# Output of a DFT surrogate for known or invented materials (not first-principles results)

Formula, Space group, Method, Longitudinal g_max [mV m/N]
Al8InAg3Te12Se3, Pmn21, ML-r²SCAN+rVV10 and r²SCAN, 35
SrY5O9, P1, ML-r²SCAN+rVV10 and HSE06, 21
ScSbSe3, R3m, ML-r²SCAN+rVV10 and r²SCAN, 104
KAlSe2, Pna21, ML-r2SCAN, 135
HgW2Cl10, Cc, ML-r²SCAN+U+rVV10 and HSE06, 55
CdSe, P63mc, ML-r²SCAN+rVV10 and r²SCAN, 86
BaAlSnH, P3m1, ML-r2SCAN, 45
MgZnBeS3, Pna21, ML-r²SCAN+rVV10 and r²SCAN, 39
NiFe2O(BO3)2, R32, ML-r²SCAN+U and HSE06, 28
CoMo2I10, Cc, ML-r²SCAN+U+rVV10 and HSE06, 40
ZnSnAsP, R3m, ML-r2SCAN, 10
Mn3Cr2Ti(PO4)6, P1, ML-r²SCAN+U and HSE06, 29
Sn2Ge3SiO12, Cmm2, ML-r2SCAN, 9
Ca3Ti2Te7, Cc, ML-r²SCAN+U and HSE06, 110
Ag2InGaTe2Se2, C2, ML-r²SCAN+rVV10 and r²SCAN, 53
K2HgGeSeS3, Cm, ML-r2SCAN, 117
AgZn2InSe4, I-42m, ML-r²SCAN+rVV10 and r²SCAN, 21
ZnInAsTe, Pmn21, ML-r2SCAN, 9
rubidium dihydrogen phosphate, P21, ML-r2SCAN, 78
Cu4MnSi2S7, C2, ML-r²SCAN and PBEsol+U, 18
RbTaB2O6, C2, ML-r2SCAN, 83
lithium orthotantalate, Pmn21, ML-r2SCAN, 334
Mg2Hg3Se5, I-4m2, ML-r²SCAN+rVV10 and r²SCAN, 73
MgBi5O9, P1, ML-r²SCAN+rVV10 and HSE06, 90
La3AsS3, P213, ML-r2SCAN, 36
Pb3GeS4, Pmn21, ML-r²SCAN+rVV10 and r²SCAN, 138
MgSi4O8, C2221, ML-r²SCAN+U and HSE06, 33
antimony pentoxide, Cm, ML-r2SCAN, 34
SnB2O3F2, P31m, ML-r2SCAN, 215
LaBiV2O8, I-4m2, ML-r2SCAN, 44
LaZrF7, P21, ML-r2SCAN, 83